# Surrogate-model predictions for possibly hypothetical materials

Q: What does ML-DFT (r2SCAN) give for NbNiCuAl in F-43m?
A: The electron-phonon resistivity at 300 K is 36 μΩ cm.

Task: estimate the ML-DFT (r2SCAN) result for orthorhombic Zn$_2$Pt$_2$W$_3$MoSe$_{16}$ in Cmm2.
Answer: r2SCAN electronic dielectric constant 7.5